ML-r2SCAN gives amorphous Co67Si22Ge11 (remark: a learned potential made the glass; the modulus is about 15% above a fully relaxed glass's) a Young's modulus E of 166 GPa. ML-r2SCAN gives a-La₀.₅₂W₀.₃₅Si₀.₁₃ (remark: a learned potential made the glass; the modulus is about 15% above a fully relaxed glass's) a Young's modulus E of 49.6 GPa. ML-r2SCAN+rVV10 predicts that glassy Ge₀.₇₉Si₀.₂₁Ox (remark: a learned potential made the glass) has a Young's modulus E of 47.2 GPa. ML-r2SCAN+rVV10 gives amorphous C61H39 at 2.656 g/cm³ (remark: a learned potential made the glass) a Young's modulus E of 491 GPa.